Neural-network predictions (not simulated directly):

Calculations on bilayer TaMn2Te3 with ML-r2SCAN+rVV10 (remark: this method failed a lab check) yield an energy per unit area required to separate the layers of 0.33 J/m^2.

Calculations on BL NiBr₂ with ML-r2SCAN+rVV10 (remark: this method failed a lab check) yield an energy per unit area required to separate the layers of 0.22 J/m^2.

Calculations on BL Sr₂CuO₂Br₂ with ML-r2SCAN+rVV10 (remark: this method failed a lab check) yield an energy per unit area required to separate the layers of 0.30 J/m^2.

Calculations on BL VSiTe₃ with ML-r2SCAN+rVV10 (remark: this method failed a lab check) yield an energy per unit area required to separate the layers of 0.29 J/m^2.

With ML-r2SCAN+rVV10, we obtain for BL Nb₂Ge₂Te (remark: this method failed a lab check) an energy per unit area required to separate the layers of 0.43 J/m^2.

With ML-r2SCAN+rVV10, we obtain for bilayer ThAsI (remark: this method failed a lab check) an energy per unit area required to separate the layers of 0.23 J/m^2.

With ML-r2SCAN+rVV10, we obtain for bilayer NbRhTe4 (remark: this method failed a lab check) an energy per unit area required to separate the layers of 0.37 J/m^2.

With ML-r2SCAN+rVV10, we obtain for two-layer La₂GeI₂ (bulk space group 166) (remark: this method failed a lab check) an energy per unit area required to separate the layers of 0.20 J/m^2.

With ML-r2SCAN+rVV10, we obtain for bilayer CuNiS4 (remark: this method failed a lab check) an energy per unit area required to separate the layers of 0.56 J/m^2.

With ML-r2SCAN+rVV10, we obtain for bilayer AgGe2N2H2Te2Cl (remark: this method failed a lab check) an energy per unit area required to separate the layers of 0.36 J/m^2.

With ML-r2SCAN+rVV10, we obtain for BL NbTe₄I (remark: this method failed a lab check) an energy per unit area required to separate the layers of 0.28 J/m^2.

Calculations on BL MnOCl₂ with ML-r2SCAN+rVV10 (remark: this method failed a lab check) yield an energy per unit area required to separate the layers of 0.22 J/m^2.

Calculations on two-layer HfNCl (bulk space group 59) with ML-r2SCAN+rVV10 (remark: this method failed a lab check) yield an energy per unit area required to separate the layers of 0.25 J/m^2.

With ML-r2SCAN+rVV10, we obtain for BL Bi₂PO₅(OH) (remark: this method failed a lab check) an energy per unit area required to separate the layers of 0.44 J/m^2.

Calculations on BL Nb₂AgSe₄ with ML-r2SCAN+rVV10 (remark: this method failed a lab check) yield an energy per unit area required to separate the layers of 0.41 J/m^2.

Calculations on BL Zn(OH)₂ with ML-r2SCAN+rVV10 (remark: this method failed a lab check) yield an energy per unit area required to separate the layers of 0.53 J/m^2.

Calculations on BL NaCl(H₂O)₂ with ML-r2SCAN+rVV10 (remark: this method failed a lab check) yield an energy per unit area required to separate the layers of 0.44 J/m^2.

With ML-r2SCAN+rVV10, we obtain for BL SrHCl (remark: this method failed a lab check) an energy per unit area required to separate the layers of 0.37 J/m^2.

Calculations on BL FeS with ML-r2SCAN+rVV10 (remark: this method failed a lab check) yield an energy per unit area required to separate the layers of 0.33 J/m^2.

Calculations on bilayer YOBr with ML-r2SCAN+rVV10 (remark: this method failed a lab check) yield an energy per unit area required to separate the layers of 0.24 J/m^2.

Calculations on bilayer GaGeTe with ML-r2SCAN+rVV10 (remark: this method failed a lab check) yield an energy per unit area required to separate the layers of 0.25 J/m^2.

Calculations on BL Ta₂PtSe₆ with ML-r2SCAN+rVV10 (remark: this method failed a lab check) yield an energy per unit area required to separate the layers of 0.34 J/m^2.

With ML-r2SCAN+rVV10, we obtain for BL CsHg₅Cl₁₁ (remark: this method failed a lab check) an energy per unit area required to separate the layers of 0.38 J/m^2.

With ML-r2SCAN+rVV10, we obtain for BL WAg₂S₄ (remark: this method failed a lab check) an energy per unit area required to separate the layers of 0.24 J/m^2.